{"compound": "Al2MgO", "space_group": "R3m", "method": "ML-r2SCAN", "ε_2 at 2 eV excluding the intraband (Drude) term": 19.8}
{"compound": "ZnAg6Au5", "space_group": "#71", "method": "ML-r2SCAN", "ε_2 at 2 eV excluding the intraband (Drude) term": 2.20}
{"compound": "Ba9Al6Zn8Ni4", "space_group": "#18", "method": "ML-r2SCAN", "ε_2 at 2 eV excluding the intraband (Drude) term": 15.8}
{"compound": "Ni10Zn3In3", "space_group": "#189", "method": "ML-r2SCAN", "ε_2 at 2 eV excluding the intraband (Drude) term": 13.2}